Approximate values from a learned model for known or invented materials (not first-principles results):

ML-r²SCAN run on Hf7ZrBi8Sb48 (P-3m1) finished: bare plasma frequency ωpl = 1.9 eV